Neural-network predictions for possibly hypothetical materials (not simulated directly):

With ML-HSE06 + SOC, we obtain for the AlAs0.0625P0.9375–Al0.875Ga0.125As heterointerface grown on GaAs(001) (remark: this method failed a lab check) a conduction band discontinuity ΔEc (positive if higher in the second layer) of 0.5 eV.

With ML-HSE06 + SOC, we obtain for the AlAs0.5625P0.4375–In0.8125Ga0.1875As0.5P0.5 heterointerface grown on GaAs(001) (remark: this method failed a lab check) a conduction band discontinuity ΔEc (positive if higher in the second layer) of -0.3 eV.

With ML-HSE06 + SOC, we obtain for the In0.9375Ga0.0625P–In0.8125Al0.1875As0.9375Sb0.0625 heterointerface grown on InP(001) (remark: this method failed a lab check) a conduction band discontinuity ΔEc (positive if higher in the second layer) of -0.2 eV.

Calculations on In0.9375Ga0.0625As/In0.0625Ga0.9375Sb on InP(001) with ML-HSE06 + SOC (remark: this method failed a lab check) yield a conduction band discontinuity ΔEc (positive if higher in the second layer) of 1.0 eV.

Calculations on the GaSb–AlAs0.6875Sb0.3125 heterointerface grown on In0.4375Al0.5625As(001) with ML-HSE06 + SOC (remark: this method failed a lab check) yield a conduction band discontinuity ΔEc (positive if higher in the second layer) of -0.1 eV.

With ML-HSE06 + SOC, we obtain for the In0.4375Ga0.5625As–Al0.75Ga0.25As0.6875Sb0.3125 heterointerface grown on GaAs(001) (remark: this method failed a lab check) a conduction band discontinuity ΔEc (positive if higher in the second layer) of 0.5 eV.

With ML-HSE06 + SOC, we obtain for In0.125Ga0.875As/Al0.25Ga0.75As on InP(110) (remark: this method failed a lab check) a conduction band discontinuity ΔEc (positive if higher in the second layer) of 0.3 eV.

With ML-HSE06 + SOC, we obtain for InP/In0.25Al0.75As0.3125Sb0.6875 on InAs(001) (remark: this method failed a lab check) a conduction band discontinuity ΔEc (positive if higher in the second layer) of 0.9 eV.